Approximate values: calculated results with some random noise added.

For I4/mmm TiAl3(112) on C2/c SnNb2O6(100) (remark: this method failed a lab check: a barrier's change between two metals on one substrate), the p-type SBH at the approximate r2SCAN+rVV10 with HSE06 band edges level of theory is about 1.30 eV.
We consider TiC/Si(111) (remark: this method failed its lab check), for which the approximate r2SCAN with HSE06 band edges p-type SBH is about 0.93 eV.
Method: approximate r2SCAN with HSE06 band edges; property: p-type SBH; structure: IrSi3 on amorphous HfO2 (remark: a learned potential made the glass; doubtful); value: about 4.3 eV.
The approximate r2SCAN+rVV10 with HSE06 band edges data give the p-type SBH for Cmc21 WP2(111) on P3121 Te(10-10) (remark: this method failed a lab check: a barrier's change between two metals on one substrate) as about 0.04 eV.
Density functional theory with approximate r2SCAN+rVV10 with HSE06 band edges puts the p-type SBH for NbB2(11-20) deposited on HfSe2(0001) (remark: this method failed a lab check: a barrier's change between two metals on one substrate) at about 1.21 eV.
Going by approximate r2SCAN with HSE06 band edges, the p-type SBH for Mo3S4/AlN(0001) (remark: this method failed its lab check) should be about 2.82 eV.
